formula  functional  remark  barrier height ΦBn [eV]
AuAl2 (111)/single-layer MoSe2 contact  ML-r²SCAN+rVV10 with HSE06 band edges  this method failed a lab check  0.64
Pt (100)/single-layer InSe contact  ML-r²SCAN+rVV10 with HSE06 band edges  this method failed a lab check  0.64
NiSi2 (111)/single-layer GaSe contact  ML-r²SCAN+rVV10 with HSE06 band edges  this method failed a lab check  1.20
HfN (100)/single-layer arsenene contact  ML-r²SCAN+rVV10 with HSE06 band edges  this method failed a lab check  0.44